Surrogate-model predictions

We ran ML-estimated r2SCAN+rVV10 on Na (100) deposited on ZrGe2 (010) and found that its work of interfacial separation is 1.36 J/m^2.

When Pnma Nb2C(011) on I-42d MgGeAs2(100) is calculated with ML-estimated r2SCAN+rVV10 (remark: this method failed a lab check: work of separation), the work of interfacial separation is 2.63 J/m^2.